Estimates for ideal, clean interfaces

ML-predicted r²SCAN+rVV10 run on film of Bi(0001) on CrB-type VB(111) (remark: this method has passed no lab check, and failed one on pairs that react) finished: work of separation W_sep = 1.2 J/m²
ML-predicted r²SCAN+rVV10 run on P213 PtAl(100) on Im-3m Nb(110) finished: work of separation W_sep = 3.8 J/m²
ML-predicted r²SCAN+rVV10 run on CaTiO3(100) [Pnma] covered by WS2(0001) [P6_3/mmc] finished: work of separation W_sep = 0.3 J/m²
ML-predicted r²SCAN+rVV10 run on CoSn2(100) [I4/mcm] covered by NbPd3(112) [I4/mmm] finished: work of separation W_sep = 2.4 J/m²
ML-predicted r²SCAN+rVV10 run on Fm-3m SnTe(110) on P-4m2 CdZnTe2(100) [zincblende (110)] finished: work of separation W_sep = 0.6 J/m²
ML-predicted r²SCAN+rVV10 run on SrSnO3(010) [Pnma] covered by NbIr(110) [P4/mmm] (remark: this method failed a lab check: work of separation) finished: work of separation W_sep = 3.6 J/m²
ML-predicted r²SCAN+rVV10 run on HfRu(100) [Pm-3m] covered by Zr9S2(001) [I4_1/amd] finished: work of separation W_sep = 5 J/m²
ML-predicted r²SCAN+rVV10 run on Ce(111) on TaC(001) (rock salt structure) (remark: this method has passed no lab check, and failed one on pairs that react) finished: work of separation W_sep = 2.8 J/m²
ML-predicted r²SCAN+rVV10 run on Mg2PN3(100) [Cmc2_1] covered by Al(111) [Fm-3m] (remark: this method failed a lab check: work of separation) finished: work of separation W_sep = 1.4 J/m²
ML-predicted r²SCAN+rVV10 run on Pm-3m ScPt(110) on P-421c Pd4S(110) finished: work of separation W_sep = 3.5 J/m²
ML-predicted r²SCAN+rVV10 run on PtTe2(0001) [P-3m1] covered by NbB2(0001) [P6/mmm] finished: work of separation W_sep = 2.3 J/m²
ML-predicted r²SCAN+rVV10 run on AlGaAs2(112) [P-4m2] [zincblende (110)] covered by Mo(100) [Im-3m] (remark: this method failed a lab check: work of separation) finished: work of separation W_sep = 3.3 J/m²
ML-predicted r²SCAN+rVV10 run on AlAs(110) [F-43m] covered by TaSi2(10-10) [P6_422] (remark: this method failed a lab check: work of separation) finished: work of separation W_sep = 1.8 J/m²
ML-predicted r²SCAN+rVV10 run on KMgF3(110) [Pm-3m] covered by CeO2(110) [Fm-3m] finished: work of separation W_sep = 0.9 J/m²
ML-predicted r²SCAN+rVV10 run on Ca4As2O(001) [I4/mmm] covered by WB(112) [I4_1/amd] (remark: this method failed a lab check: work of separation) finished: work of separation W_sep = 1.6 J/m²
ML-predicted r²SCAN+rVV10 run on NaBr(100) [Fm-3m] covered by RbDyO2(10-11) [R-3m] finished: work of separation W_sep = 0.3 J/m²